Machine-learning estimates, not calculations

Task: estimate the ML-predicted DFT (r2SCAN) result for migration of the B interstitial in Ga2O3 [#12] (β-phase, -1 charge state).
Answer: migration barrier 1.55 eV

Task: estimate the ML-estimated DFT (r2SCAN) result for migration of the Ba interstitial in Sc2O3 [#206] (bixbyite, +2 charge state).
Answer: migration barrier 2.11 eV

Q: What does surrogate DFT (r2SCAN) give for migration of the Ni interstitial in ZnO (+1 charge state)?
A: The migration barrier is 0.45 eV.

Q: What does ML-DFT (r2SCAN) give for V_Cd-mediated Ge_Cd diffusion in CdTe (neutral)?
A: The migration barrier is 1.71 eV.

Q: What does ML-hybrid DFT (HSE06) give for migration of the Fe interstitial in ZnTe (+1 charge state)?
A: The migration barrier is 0.41 eV.

Q: What does ML-estimated DFT (r2SCAN) give for V_Si-mediated Mg_Si diffusion in NiSi2 [#225] (fluorite-type)?
A: The migration barrier is 1.99 eV.

Task: estimate the estimated DFT (r2SCAN) result for migration of the B interstitial in GeO2 [#152] (α-quartz, +1 charge state).
Answer: migration barrier 1.57 eV

Q: What does ML-DFT (r2SCAN) give for V_Ni-mediated S_Ni diffusion in Ni?
A: The migration barrier is 1.1 eV.

Q: What does ML-hybrid DFT (HSE06) give for V_P-mediated Cl_P diffusion in InP (+1 charge state)?
A: The migration barrier is 2.25 eV.

Q: What does ML-predicted DFT (r2SCAN) give for Ba migration by the interstitial mechanism in ZrO2 [P21/c] (monoclinic, charge +2)?
A: The migration barrier is 2.09 eV.

Task: estimate the estimated DFT (r2SCAN) result for V_Ti-mediated Ta_Ti diffusion in TiO2 [#141] (anatase, -3 charge state).
Answer: migration barrier 2.79 eV

Task: estimate the ML-estimated DFT (r2SCAN) result for Zr migration by the vacancy mechanism in SiC [P63mc] (4H, on C's site, paired with a vacancy of C, charge 0).
Answer: migration barrier 4.77 eV